These calculated values have been blurred a little, so none is exact

Compound, Space group, Case, Theory, Remark, Result
HfO2, Pca21, Si on Hf's site next to Y on Hf's site, approximate HSE06, the host may rearrange around Si_Hf–Y_Hf(+1), binding energy (positive if they attract) (Si_Hf(+1) + Y_Hf(0) → Si_Hf–Y_Hf(+1)) 0.36 eV
SiC (silicon carbide), "F-43m, No. 216", "interstitial Na (Na_i) diffusion, 3C, singly positive", approximate HSE06, -, migration barrier (in all three dimensions) 2.26 eV
alpha-alumina, -, Cl replacing O next to C replacing O, approximate HSE06, -, binding energy (positive if they attract) (C_O(-1) + Cl_O(+1) → C_O–Cl_O(0)) 1.13 eV
GaN (gallium nitride), -, O replacing N next to O replacing N, approximate HSE06, -, binding energy (positive if they attract) (Fermi level at mid-gap) -0.61 eV
Si (silicon), -, interstitial N next to substitutional Bi, approximate HSE06, -, transition level above valence band (+2/+1) 0.25 eV
HfZrO4, Pc, "W on Hf's site next to a vacancy of Zr, an ordered alloy", approximate HSE06, a level of W_Hf–v_Zr may be missing, transition level below conduction band (-3/-4) 1.1 eV
ZrO2 (zirconia), "P21/c, No. 14", "Va_O-mediated N_O diffusion, monoclinic, singly negative", approximate HSE06, -, migration barrier (along [0 1 0]) 2.55 eV
beta-gallium oxide, -, Zr replacing Ga next to Zn replacing Ga, approximate HSE06, -, binding energy (positive if they attract) (Zn_Ga(0) + Zr_Ga(+1) → Zn_Ga–Zr_Ga(+1)) 0.41 eV
AlN (aluminum nitride), -, Sc replacing Al next to O replacing N, approximate HSE06, -, transition level above valence band (+1/0) 4.66 eV